Predictions of a model fitted to DFT for known or invented materials.

We ran ML-r2SCAN meta-GGA on ZrNiZnAl (space group #99) and found that its resistivity–mean free path product (ρλ) is 12 ×10⁻¹⁶ Ω m².
We ran ML-r2SCAN meta-GGA on Ta2NbW5 (space group #139) and found that its resistivity–mean free path product (ρλ) is 9 ×10⁻¹⁶ Ω m².
When MnCrCd4In8Pb4 (space group #132) is calculated with ML-r2SCAN meta-GGA, the resistivity–mean free path product (ρλ) is 18 ×10⁻¹⁶ Ω m².
We ran ML-r2SCAN meta-GGA on Ti3V5Zn6 (space group #63) and found that its resistivity–mean free path product (ρλ) is 22 ×10⁻¹⁶ Ω m².